Neither calculated nor measured, every value below is a machine-learned model's estimate of what the named method would find. Some random noise has been added.

Checked the ML-HSE06 E_b (neutral defects, positive = bound) for the F-F pair (Fᵢ–F_S) in zinc-blende ZnS (No. 216) and got 4.2 eV.
For the Cd(0001)/B-ended HfB2(0001) boundary decorated with a sheet density of 1.2e15 O atoms per cm² (remark: this method has passed no lab check, and failed one on pairs that react), the relaxed interfacial work of separation expected from ML-r2SCAN+rVV10 is 1.0 J m⁻².
Going by ML-HSE06, the Eb (positive if bound) for neutral defects for a nearest-neighbor Hᵢ–Tiᵢ pair in β-Si₃N₄ should be 2.08 eV.
Note on a complex of one vacancy and three S and one Mg on adjoining lattice sites in diamond-cubic Ge: total complex binding energy (summed formation energies of the neutral constituents minus that of the neutral cluster) with ML-HSE06 is about 7.6 eV.
The predicted energy of segregation (dopant at the optimal interface site minus dopant in the semiconductor) for the C_i defect in the interfacial region of NiSi2/Ge(100) (remark: an idealized interface), using ML-r2SCAN, is about -1.6 eV.
For the Co_i defect at the interface that SiGe(110) forms with TiSi (remark: an idealized interface), the ML-r2SCAN segregation energy is -3.1 eV.
